Surrogate-model predictions

orthorhombic Te2SO7(010) with a cubic SnTe(100) overlayer / ML-estimated r²SCAN+rVV10 / ideal work of separation (W_sep) 0.22 J m-2
cubic Laves phase YPt2(100) with a cubic CoSi2(110) overlayer / ML-estimated r²SCAN+rVV10 / ideal work of separation (W_sep) 3.49 J m-2
cubic SrHg(110) with a monoclinic Hf2Te(001) overlayer / ML-estimated r²SCAN+rVV10 / ideal work of separation (W_sep) 1.09 J m-2
orthorhombic TiGe2(010) with a fcc Cu(100) overlayer / ML-estimated r²SCAN+rVV10 / ideal work of separation (W_sep) 2.52 J m-2
tetragonal Zr3Te(110) with an orthorhombic Cu3Sn(001) overlayer / ML-estimated r²SCAN+rVV10 / ideal work of separation (W_sep) 3.22 J m-2
Fm-3m Rb2O(100) on P42/mnm NiF2(100) / ML-estimated r²SCAN+rVV10 / ideal work of separation (W_sep) 0.4 J m-2
orthorhombic ScGe2(021) with a rhombohedral perovskite LaCuO3(10-14) overlayer / ML-estimated r²SCAN+rVV10 / ideal work of separation (W_sep) 2.89 J m-2
rhombohedral RbErS2(0001) with a body-centered cubic Nb(110) overlayer / ML-estimated r²SCAN+rVV10 (remark: this method failed a lab check: work of separation) / ideal work of separation (W_sep) 0.27 J m-2
Mo(110)/MgSiN2(100) (β-NaFeO2 type) interface / ML-estimated r²SCAN+rVV10 (remark: this method failed its lab check) / separation work 2.54 J m-2
cubic Cs2PbCl6(100) with a FeB-type TiB(101) overlayer / ML-estimated r²SCAN+rVV10 (remark: this method failed a lab check: work of separation) / ideal work of separation (W_sep) 1.33 J m-2
Re(0001)/Si-terminated V3Si(111) (A15 type) interface / ML-estimated r²SCAN+rVV10 (remark: this method has passed no lab check, and failed one on pairs that react) / separation work 4.91 J m-2
C15 PrPt2(110) with an antifluorite Rh2P(110) overlayer / ML-estimated r²SCAN+rVV10 / ideal work of separation (W_sep) 3.11 J m-2
Al(001)/InTaO4(010) (wolframite type) interface / ML-estimated r²SCAN+rVV10 (remark: this method failed a lab check: a work of adhesion's change between two substrates) / separation work 1.68 J m-2
hexagonal AlN(11-20) with a tetragonal TiGa3(101) overlayer / ML-estimated r²SCAN+rVV10 (remark: this method failed a lab check: work of separation) / ideal work of separation (W_sep) 1.75 J m-2
Fm-3m Pt(111) on P6/mmm TaB2(10-12) / ML-estimated r²SCAN+rVV10 / ideal work of separation (W_sep) 4.74 J m-2
rhombohedral BaTiO3(11-20) with a full-Heusler Co2FeAl(110) overlayer / ML-estimated r²SCAN+rVV10 (remark: this method failed a lab check: work of separation) / ideal work of separation (W_sep) 1.37 J m-2
Fm-3m Co2FeAl(100) on I4/mmm Ba2SnO4(001) / ML-estimated r²SCAN+rVV10 (remark: this method failed a lab check: work of separation) / ideal work of separation (W_sep) 0.81 J m-2
α-Ta(110) with a tetragonal Ta2Se(001) overlayer / ML-estimated r²SCAN+rVV10 / ideal work of separation (W_sep) 1.93 J m-2
orthorhombic Ag2BaSnSe4(001) with a fcc Cu(110) overlayer / ML-estimated r²SCAN+rVV10 (remark: this method failed a lab check: work of separation) / ideal work of separation (W_sep) 1.56 J m-2
I4/mcm W2B(101) on P6/mmm MgB2(10-11) / ML-estimated r²SCAN+rVV10 / ideal work of separation (W_sep) 3.96 J m-2
P63mc BeO(11-20) on F-43m Li2AgSb(110) / ML-estimated r²SCAN+rVV10 / ideal work of separation (W_sep) 0.57 J m-2
F-43m SiC(100) on P42/mnm MnO2(100) / ML-estimated r²SCAN+rVV10 / ideal work of separation (W_sep) 4.08 J m-2
hexagonal TiB2(0001) with an orthorhombic Mo2C(010) overlayer / ML-estimated r²SCAN+rVV10 / ideal work of separation (W_sep) 5.42 J m-2
chalcopyrite CuInTe2(001) with a cubic TiC(100) overlayer / ML-estimated r²SCAN+rVV10 (remark: this method failed a lab check: work of separation) / ideal work of separation (W_sep) 0.97 J m-2
Ca(001)/SiO2(0001) (quartz structure) interface / ML-estimated r²SCAN+rVV10 (remark: this method failed a lab check: a work of adhesion's change between two substrates) / separation work 0.3 J m-2
orthorhombic GeS(100) with a tetragonal TaP(101) overlayer / ML-estimated r²SCAN+rVV10 (remark: this method failed a lab check: work of separation) / ideal work of separation (W_sep) 0.88 J m-2
rhombohedral CuGaO2(01-12) with a wolframite-type ZnWO4(010) overlayer / ML-estimated r²SCAN+rVV10 / ideal work of separation (W_sep) 0.59 J m-2
P-3m1 Ba5Nb4O15(0001) on P63/mmc K3As(10-10) / ML-estimated r²SCAN+rVV10 / ideal work of separation (W_sep) 0.84 J m-2
tetragonal TiAl(110) with a face-centered cubic Pd(111) overlayer / ML-estimated r²SCAN+rVV10 / ideal work of separation (W_sep) 4.7 J m-2
P63/mmc Ti(0001) on Fm-3m Rh(110) / ML-estimated r²SCAN+rVV10 / ideal work of separation (W_sep) 6.2 J m-2
orthorhombic ScAlO3(110) with a rhombohedral B(10-11) overlayer / ML-estimated r²SCAN+rVV10 / ideal work of separation (W_sep) 2.95 J m-2
Au(001)/LaInO3(001) (orthorhombic perovskite type) interface / ML-estimated r²SCAN+rVV10 (remark: this method failed a lab check: a work of adhesion's change between two substrates) / separation work 1.2 J m-2